A fitted model's guesses for real and hypothetical materials (not calculations)

| Crystal | Symmetry | Functional | Result |
|---|---|---|---|
| monoclinic C5ScTa5 | C2/m | ML-r²SCAN | Drude plasma frequency calculated with r2SCAN 3.70 eV |
| orthorhombic Fe3Hf4Pd | Pmmm | ML-r²SCAN | intraband plasma frequency 4.22 eV |
| hexagonal As2Er2Rh | P6_3/mmc | ML-r2SCAN+rVV10 | intraband plasma frequency 3.40 eV |
| Ti2AuIr2 | P4/mbm | ML-r²SCAN | intraband plasma frequency 3.79 eV |